Machine-learning estimates, not calculations

Within ML-estimated r²SCAN+rVV10, orthorhombic Cu₂ZnSiS₄(010) with a rhombohedral Sb₂TeSe₂(0001) overlayer is found to have a work of separation (WoS) of 0.3 J m⁻². cubic PtSn₂(111) with a cubic NiAl(110) overlayer was studied in ML-estimated r²SCAN+rVV10, where its work of separation (WoS) equals 1.7 J m⁻². CsCl-type TiRe(110) with a tetragonal MoSi₂(101) overlayer was studied in ML-estimated r²SCAN+rVV10, where its work of separation (WoS) equals 5 J m⁻². rhombohedral RbDyS₂(0001) with a tetragonal Zr₂Ni(211) overlayer was studied in ML-estimated r²SCAN+rVV10 (remark: this method failed a lab check: work of separation), where its work of separation (WoS) equals 0.3 J m⁻². Within ML-estimated r²SCAN+rVV10, a film of Zr(0001) on corundum-type Al₂O₃(0001) (remark: this method failed a lab check: a work of adhesion's change between two substrates) is found to have an interfacial cleavage energy of 2 J m⁻². Within ML-estimated r²SCAN+rVV10, R-3m PdCoO2(01-15) on Fm-3m ScAs(100) is found to have a work of separation (WoS) of 2 J m⁻². cubic TiN(100) with an orthorhombic CuTe(001) overlayer was studied in ML-estimated r²SCAN+rVV10, where its work of separation (WoS) equals 0.7 J m⁻². cubic ZnSe(110) with a cubic TiNiSn(110) overlayer was studied in ML-estimated r²SCAN+rVV10, where its work of separation (WoS) equals 2 J m⁻². CrB-type NiB(010) with a hexagonal Ru(101̄1) overlayer was studied in ML-estimated r²SCAN+rVV10, where its work of separation (WoS) equals 3.8 J m⁻². Within ML-estimated r²SCAN+rVV10, I-42d CuAlTe2(103) on P-3m1 MgO2H2(0001) is found to have a work of separation (WoS) of 0.3 J m⁻². wurtzite-stannite Cu₂MgSiS₄(010) with a CrB-type NiB(010) overlayer was studied in ML-estimated r²SCAN+rVV10 (remark: this method failed a lab check: work of separation), where its work of separation (WoS) equals 1.1 J m⁻². hexagonal Mg(0001) with a cubic YPt₃(111) overlayer was studied in ML-estimated r²SCAN+rVV10, where its work of separation (WoS) equals 2.6 J m⁻².